formula & symmetry & system & functional & workfunction [eV] \\
\hline
Ga$_{2}$SnTe & R3m & (11-26) facet & ML-r2SCAN+rVV10 & 4.43 \\